Learned estimates of DFT results for known or invented materials.

With ML-DFT (r2SCAN), we obtain for Pd2Ga on AlGaAs2(110) an interface energy of 0.84 J/m².
Calculations on a film of YIr$_{2}$ on O-terminated diamond (110) with ML-DFT (r2SCAN) yield an interface energy of -0.19 J/m².